Within ML-DFT-LDA, LuNi2 (#227) is found to have a formation energy of -0.52 eV/atom. ordered LaGe0.25Si0.75 (#8) was studied in ML-r2SCAN meta-GGA, where its formation energy equals -0.82 eV/atom.